Q: What does ML-r2SCAN+rVV10 give for Ge and Te on each other's sites in GeTe (Pnma) (charge: 0)?
A: The close anti-site pair energy is 1.64 eV.

Q: What does ML-HSE06 give for Y11GeW12O48 (P1)?
A: The estimated band gap E_g is 1.52 eV.

Task: estimate the ML-r²SCAN result for Ir3La on amorphous ZrO2 (remark: a learned potential made the glass).
Answer: unrelaxed work of adhesion 2.80 J/m2

Task: estimate the ML-r²SCAN result for Sc2CoIr5B2 (No. 127).
Answer: bulk modulus B_0 252 GPa

Q: What does ML-r2SCAN+rVV10 give for Ga3NiSnTe7 (P2/m)?
A: The bulk modulus B_0 is 28.6 GPa.

Q: What does ML-r2SCAN+rVV10 give for monolayer PdSe2 on Ni(100)?
A: The rigid work of separation is 3.41 J/m2.

Q: What does ML-r2SCAN+rVV10 with HSE06 band edges give for TbHg(100) on hexagonal MoTe2(0001) (remark: this method failed a lab check; 4f levels left out)?
A: The barrier height Φ_Bn is 0.35 eV.

Task: estimate the ML-r2SCAN+U+rVV10 result for MnSnTiO6 (No. 60).
Answer: estimated band gap E_g 1.94 eV